Output of a DFT surrogate for known or invented materials (not calculations):

We ran ML-r2SCAN+rVV10 and r2SCAN on Ag2SiTe2S in Cmc2_1, #36 and found that its Fröhlich polaron constant α of conduction electrons is 0.276.

When Sn9HfO20 in C2/m, #12 is calculated with ML-r2SCAN meta-GGA, the Fröhlich polaron constant α of conduction electrons is 1.12.

We ran ML-r2SCAN meta-GGA on Ba2YTaO6 (barium yttrium tantalate) in P2_1/c, #14 and found that its Fröhlich polaron constant α of conduction electrons is 2.62.

When Ba3P4 in Fdd2, #43 is calculated with ML-r2SCAN+rVV10 and r2SCAN, the Fröhlich polaron constant α of conduction electrons is 1.16.

When AlNaSe2 in P4_12_12, #92 is calculated with ML-r2SCAN meta-GGA, the Fröhlich polaron constant α of conduction electrons is 1.33.

We ran ML-r2SCAN+rVV10 and r2SCAN on N6H12Cl2GeSe2 in Cmc2_1, #36 and found that its Fröhlich polaron constant α of conduction electrons is 2.48.

We ran ML-r2SCAN meta-GGA on KAg2AsO4 in I-42m and found that its Fröhlich polaron constant α of conduction electrons is 1.93.

We ran ML-r2SCAN meta-GGA on MgAl4O7 in C2/c and found that its Fröhlich polaron constant α of conduction electrons is 2.45.

We ran ML-r2SCAN+rVV10 and r2SCAN on In6YSb3Te3S21 in P-1, #2 and found that its Fröhlich polaron constant α of conduction electrons is 1.54.

When ZnCa3O4 in P2_1/c, #14 is calculated with ML-r2SCAN meta-GGA, the Fröhlich polaron constant α of conduction electrons is 2.03.

When Ag2HgGeS4 in Pmn21 is calculated with ML-r2SCAN meta-GGA, the Fröhlich polaron constant α of conduction electrons is 0.48.

When FeSi3GeBi3O14 in Pmmm, #47 is calculated with ML-r2SCAN meta-GGA, the Fröhlich polaron constant α of conduction electrons is 10.6.

When KC2F7O6 in P-1, #2 is calculated with ML-r2SCAN meta-GGA, the Fröhlich polaron constant α of conduction electrons is 14.3.

When SrMg2(PO4)2 in R-3 is calculated with ML-r2SCAN meta-GGA, the Fröhlich polaron constant α of conduction electrons is 3.39.

We ran ML-r2SCAN meta-GGA on C4H4ILiO5 in P2_1/c, #14 and found that its Fröhlich polaron constant α of conduction electrons is 5.7.

We ran ML-r2SCAN meta-GGA on SrBe(SbO4)F in Cc and found that its Fröhlich polaron constant α of conduction electrons is 2.79.